Approximate values from a learned model for real and hypothetical materials (not first-principles results):

GdYCr₄O₈ (gadolinium yttrium chromium oxide) (C2), at 300 K
functional: ML-r²SCAN+U
percentage of lattice thermal conductivity from wave-like tunnelling: 7

In₂NP (R3m), at 300 K
functional: ML-r²SCAN+rVV10
percentage of lattice thermal conductivity from wave-like tunnelling: 0

Cu₃Mn₆NaO₂₂Pb₂Y₄ (Cmmm), at 300 K
functional: ML-r²SCAN+U
percentage of lattice thermal conductivity from wave-like tunnelling: 32

Ca₃RhO₆ (calcium rhodium oxide) (R3̄), at 300 K
functional: ML-DFT (r2SCAN)
percentage of lattice thermal conductivity from wave-like tunnelling: 5